Estimated by a model fitted to DFT

{"formula": "GeO2 (germanium oxide)", "sg": "#136", "case": "N_i diffusion, rutile, 3+ charge state", "xc": "ML-predicted r2SCAN meta-GGA", "migration barrier [eV]": 1.59}
{"formula": "SiC (carborundum)", "sg": "#186", "case": "vacancy-assisted diffusion of substitutional chlorine on carbon sites, 4H, neutral charge state", "xc": "surrogate HSE06 hybrid DFT", "migration barrier [eV]": 3.45}
{"formula": "Si2N2O (disilicon dinitride oxide)", "sg": "#36", "case": "interstitial vanadium diffusion, orthorhombic, 3+ charge state", "xc": "estimated r2SCAN meta-GGA", "migration barrier [eV]": 0.87}
{"formula": "CdTe (cadmium(II) telluride)", "sg": "#216", "case": "Ar_i diffusion, zinc-blende, neutral charge state", "xc": "ML-r2SCAN meta-GGA", "migration barrier [eV]": 0.74}
{"formula": "ZrO2 (zirconium oxide)", "sg": "#14", "case": "N_i diffusion, monoclinic, 1- charge state", "xc": "ML-predicted r2SCAN meta-GGA", "migration barrier [eV]": 2}
{"formula": "ZnO (zinc(II) oxide)", "sg": "#186", "case": "Cr_i diffusion, wurtzite, 1+ charge state", "xc": "ML-r2SCAN meta-GGA", "migration barrier [eV]": 0.63}
{"formula": "ZnTe", "sg": "F-43m", "case": "Hf migration by the interstitial mechanism, zinc-blende, charge +4", "xc": "surrogate HSE06 hybrid DFT", "migration barrier [eV]": 1.81}
{"formula": "AlAs (aluminium arsenide)", "sg": "#216", "case": "Sb_i diffusion, zinc-blende, 1- charge state", "xc": "surrogate HSE06 hybrid DFT", "migration barrier [eV]": 1.08}
{"formula": "ZnSe (zinc(II) selenide)", "sg": "#216", "case": "vacancy-assisted diffusion of substitutional sulfur on selenium sites, zinc-blende, neutral charge state", "xc": "ML-predicted r2SCAN meta-GGA", "migration barrier [eV]": 2.2}
{"formula": "CoSi2 (cobalt disilicide)", "sg": "#225", "case": "vacancy-assisted diffusion of substitutional phosphorus on cobalt sites, fluorite-type", "xc": "ML-predicted r2SCAN meta-GGA", "migration barrier [eV]": 2.9}
{"formula": "BeO (beryllia)", "sg": "#186", "case": "N_i diffusion, wurtzite, 3+ charge state", "xc": "ML-predicted r2SCAN meta-GGA", "migration barrier [eV]": 2.31}
{"formula": "YF3 (yttrium trifluoride)", "sg": "#62", "case": "B_i diffusion, orthorhombic, 3+ charge state", "xc": "ML-predicted r2SCAN meta-GGA", "migration barrier [eV]": 1.06}
{"formula": "Sc2O3", "sg": "Ia-3", "case": "Cu migration by the interstitial mechanism, bixbyite, charge +2", "xc": "ML-HSE06 hybrid DFT", "migration barrier [eV]": 1.16}
{"formula": "HfO2 (hafnium dioxide)", "sg": "#14", "case": "N_i diffusion, monoclinic, 1- charge state", "xc": "surrogate HSE06 hybrid DFT", "migration barrier [eV]": 2.09}
{"formula": "GaAs (gallium(III) arsenide)", "sg": "#216", "case": "Ta_i diffusion, zinc-blende, 2+ charge state", "xc": "ML-estimated HSE06 hybrid DFT", "migration barrier [eV]": 1.98}
{"formula": "MoS2 (molybdenum(IV) sulfide)", "sg": "#194", "case": "O_i diffusion, bulk 2H, 2- charge state", "xc": "ML-estimated r2SCAN meta-GGA", "migration barrier [eV]": 1.54}
{"formula": "GaSb (gallium(III) antimonide)", "sg": "#216", "case": "P_i diffusion, zinc-blende, 1+ charge state", "xc": "estimated r2SCAN meta-GGA", "migration barrier [eV]": 0.6}
{"formula": "CaF2 (calcium difluoride)", "sg": "#225", "case": "Au_i diffusion, fluorite-type, 1+ charge state", "xc": "ML-predicted HSE06 hybrid DFT", "migration barrier [eV]": 1.23}